FeHf/a-HfSiO₄
functional: ML-r2SCAN meta-GGA
remark: a learned potential made the glass; this method failed a lab check
effective work function: 3.98 eV

crystalline NbYN₂/a-SiO₂
functional: ML-r2SCAN meta-GGA
remark: a learned potential made the glass; this method failed a lab check
effective work function: 3.20 eV

MgPb/a-ZrO₂
functional: ML-r2SCAN meta-GGA
remark: a learned potential made the glass; this method failed a lab check
effective work function: 3.56 eV

Al₃Ta/a-HfO₂
functional: ML-r2SCAN meta-GGA
remark: a learned potential made the glass; this method failed a lab check
effective work function: 3.51 eV